## Ca2TaSe6 (C2/m)
ML-r2SCAN+rVV10 results
mean interband ε2 from 800 to 2500 nm: 6.1

## Zr9Nb12Ge3Bi3C7 (Amm2)
ML-DFT (r2SCAN) results
mean interband ε2 from 800 to 2500 nm: 39.4

## SrPd2Ge2 (I4/mmm)
ML-DFT (r2SCAN) results
mean interband ε2 from 800 to 2500 nm: 19.9

## Ti6Nb12Co3Si20 (Cm)
ML-DFT (r2SCAN) results
mean interband ε2 from 800 to 2500 nm: 43.8